## Cs2SnAs2 (Ibam)
ML-r2SCAN results
isotope-pure κph at room temperature, averaged over directions (BTE, r2SCAN): 0.68 W/(m·K)

## BaMnAsF (P4/nmm), at 300 K
ML-r2SCAN results
kL (no isotope scattering): 6.4 W/(m·K)

## NiTiMoO6 (C2/c), at 300 kelvin
ML-r2SCAN+U results
kL (no isotope scattering): 4.4 W/(m·K)

## Ba2ScCu5Se6 (C2/m), at 300 kelvin
ML-r2SCAN results
kL (no isotope scattering): 0.92 W/(m·K)

## Na3P4 (R-3c), temperature: 300
ML-r2SCAN results
isotope-pure κph at room temperature, averaged over directions (BTE, r2SCAN): 0.76 W/(m·K)

## Ba2Pt3O8 (R-3m), at 300 kelvin
ML-r2SCAN results
kL (no isotope scattering): 13.9 W/(m·K)

## NaSb2 (C2/m), at 300 K
ML-r2SCAN+rVV10 results
kL (no isotope scattering): 0.99 W/(m·K)

## Be7CdPd4S12 (C2/c), temperature: 300
ML-r2SCAN results
isotope-pure κph at room temperature, averaged over directions (BTE, r2SCAN): 6.9 W/(m·K)

## Cd2Co9HgTe12 (P41212)
ML-r2SCAN+rVV10 results
isotope-pure κph at room temperature, averaged over directions (BTE, r2SCAN): 1.66 W/(m·K)

## Ag2RhV2S6 (Pm), at 300 kelvin
ML-r2SCAN+rVV10 results
kL (no isotope scattering): 1.73 W/(m·K)

## CdTe2 (Pbca)
ML-r2SCAN+rVV10 results
isotope-pure κph at room temperature, averaged over directions (BTE, r2SCAN): 0.70 W/(m·K)

## CdInAsTe (R3m), at 300 K
ML-r2SCAN+rVV10 results
kL (no isotope scattering): 6.6 W/(m·K)

## zinc tungstate (P2/c), at 300 kelvin
ML-r2SCAN results
kL (no isotope scattering): 4.5 W/(m·K)

## Na2Sn2Se3 (Cc), at 300 K
ML-r2SCAN+rVV10 results
kL (no isotope scattering): 0.57 W/(m·K)

## Ca2SnS4 (Pnc2), at 300 kelvin
ML-r2SCAN+rVV10 results
kL (no isotope scattering): 2.60 W/(m·K)

## NaLuZr2O6 (P-3)
ML-r2SCAN results
isotope-pure κph at room temperature, averaged over directions (BTE, r2SCAN): 5.0 W/(m·K)

## LiScGeS4 (Pnma), at 300 kelvin
ML-r2SCAN+rVV10 results
kL (no isotope scattering): 2.15 W/(m·K)

## Li6CrFe2F14 (R3), at 300 kelvin
ML-r2SCAN+U results
kL (no isotope scattering): 2.29 W/(m·K)

## Sc4OS5 (C2/m)
ML-r2SCAN results
isotope-pure κph at room temperature, averaged over directions (BTE, r2SCAN): 5.0 W/(m·K)

## V2Fe2SnTe (P-4m2), temperature: 300
ML-r2SCAN+rVV10 results
isotope-pure κph at room temperature, averaged over directions (BTE, r2SCAN): 17.9 W/(m·K)

## CaBiO2I (Cmcm)
ML-r2SCAN results
isotope-pure κph at room temperature, averaged over directions (BTE, r2SCAN): 3.05 W/(m·K)

## Si2SbIrSe2 (R-3), at 300 kelvin
ML-r2SCAN results
kL (no isotope scattering): 13.7 W/(m·K)

## ThSnO4 (P-6), temperature: 300
ML-r2SCAN results
isotope-pure κph at room temperature, averaged over directions (BTE, r2SCAN): 10.0 W/(m·K)

## K4Pt2I7Cl (P-3c1), at 300 kelvin
ML-r2SCAN+rVV10 results
kL (no isotope scattering): 0.38 W/(m·K)

## strontium disulfate (P-1), at 300 kelvin
ML-r2SCAN results
kL (no isotope scattering): 0.74 W/(m·K)

## CaBi2AlON3 (P63mc), temperature: 300
ML-r2SCAN results
isotope-pure κph at room temperature, averaged over directions (BTE, r2SCAN): 9.6 W/(m·K)

## Na8Mg29P22 (R-3m), at 300 kelvin
ML-r2SCAN results
kL (no isotope scattering): 1.40 W/(m·K)

## CsBaHf6N9 (P1), at 300 kelvin
ML-r2SCAN results
kL (no isotope scattering): 4.5 W/(m·K)

## AlZnTe3As3Se4 (P-3m1)
ML-r2SCAN results
isotope-pure κph at room temperature, averaged over directions (BTE, r2SCAN): 1.09 W/(m·K)

## YScS3 (R3c), temperature: 300
ML-r2SCAN+rVV10 results
isotope-pure κph at room temperature, averaged over directions (BTE, r2SCAN): 4.5 W/(m·K)

## CdV2O5 (Pmmn), at 300 kelvin
ML-r2SCAN+U results
kL (no isotope scattering): 4.7 W/(m·K)

## SnGe7Se16 (P63/m)
ML-r2SCAN results
isotope-pure κph at room temperature, averaged over directions (BTE, r2SCAN): 0.98 W/(m·K)